According to ML-r2SCAN+rVV10, a Co (10-10) contact to monolayer HfSe$_{2}$ has an unrelaxed W$_{sep}$ of 1.08 J/m2.
At the ML-r2SCAN+rVV10 level, a Pb (100) contact to monolayer MoTe$_{2}$ shows an unrelaxed W$_{sep}$ of 0.38 J/m2.
At the ML-r2SCAN+rVV10 level, a 1T-TaS$_{2}$ contact to monolayer GeS shows an unrelaxed W$_{sep}$ of 0.33 J/m2.
According to ML-r2SCAN+rVV10, a RuAl (110) contact to monolayer GaSe has an unrelaxed W$_{sep}$ of 1.09 J/m2.
According to ML-r2SCAN+rVV10, monolayer PbI2 on NbN(100) has an unrelaxed W$_{sep}$ of 1.02 J/m2.
According to ML-r2SCAN+rVV10, a RuAl (110) contact to monolayer HfSe$_{2}$ has an unrelaxed W$_{sep}$ of 1.21 J/m2.
According to ML-r2SCAN+rVV10, monolayer GaSe on Ag(100) has an unrelaxed W$_{sep}$ of 0.52 J/m2.
According to ML-r2SCAN+rVV10, a Sb (0001) contact to monolayer SnO has an unrelaxed W$_{sep}$ of 0.24 J/m2.
At the ML-r2SCAN+rVV10 level, a NiSi$_{2}$ (111) contact to monolayer SnO shows an unrelaxed W$_{sep}$ of 0.86 J/m2.
According to ML-r2SCAN+rVV10, a Pd (111) contact to monolayer ZrNCl has an unrelaxed W$_{sep}$ of 0.49 J/m2.
At the ML-r2SCAN+rVV10 level, a TiN (110) contact to monolayer α-In$_{2}$Se$_{3}$ (octahedral In down) shows an unrelaxed W$_{sep}$ of 3.06 J/m2.
At the ML-r2SCAN+rVV10 level, monolayer PtS2 on Ta(111) shows an unrelaxed W$_{sep}$ of 6.67 J/m2.
At the ML-r2SCAN+rVV10 level, a Td-MoTe$_{2}$ contact to monolayer MoSe$_{2}$ shows an unrelaxed W$_{sep}$ of 0.27 J/m2.
At the ML-r2SCAN+rVV10 level, a TiTe$_{2}$ contact to monolayer SnSe shows an unrelaxed W$_{sep}$ of 0.36 J/m2.
At the ML-r2SCAN+rVV10 level, a Co (10-10) contact to monolayer α-In$_{2}$Se$_{3}$ (octahedral In down) shows an unrelaxed W$_{sep}$ of 3.11 J/m2.
According to ML-r2SCAN+rVV10, monolayer GaS on NiSi2(110) has an unrelaxed W$_{sep}$ of 0.31 J/m2.